# Predictions of a model fitted to DFT

[ML-DFT (r2SCAN)] LaZr2 [P6/mmm, No. 191]: imaginary dielectric function ε2 (interband only) at 1.25 eV = 44.0
[ML-DFT (r2SCAN)] CaLaNiAg [Cmcm, No. 63]: imaginary dielectric function ε2 (interband only) at 1.25 eV = 23.0
[ML-DFT (r2SCAN)] Ti4PtPd [P4/mmm]: imaginary dielectric function ε2 (interband only) at 1.25 eV = 34.6
[ML-DFT (r2SCAN)] Sr2Pt [P42/mnm]: imaginary dielectric function ε2 (interband only) at 1.25 eV = 23.2